Learned estimates of DFT results for real and hypothetical materials (not simulated directly):

We ran ML-r²SCAN on Ir3Zr2Sc (space group P-3m1, no. 164) and found that its interconnect figure of merit ρλ is 8.4 ×10⁻¹⁶ Ω m². When AlCu4Sc3 (space group P4/mmm, no. 123) is calculated with ML-PBEsol, the electronic density of states at the Fermi level N(E_F) is 0.584 per eV per atom. We ran ML-r²SCAN on Ir2RuHfC (space group P4/mmm, no. 123) and found that its width of the hyperbolic frequency range is 0.000 eV. We ran ML-r2SCAN+U on Lu2CoNiSbW2O14 (space group P4/nmm, no. 129) and found that its predicted dE_g^dir/d ln V is -0.05 eV. When BaAg4BAuS5 (space group P-1, no. 2) is calculated with ML-r²SCAN, the phonon band center is 189 cm-1. When silver(I) dichromate (Ag2Cr2O7) (space group P-1, no. 2) is calculated with ML-r2SCAN shifted to the HSE06 gap, the E_onset (direct absorption, α = 1/μm) is 2.49 eV. When Pt3Ir2Ni4 (space group C2/m, no. 12) is calculated with ML-r²SCAN, the width of the hyperbolic frequency range is 0.000 eV. When AlTiLa2 (space group Fm-3m, no. 225) is calculated with ML-r²SCAN, the absorptive part of the interband relative permittivity at 1.5 eV is 30.9.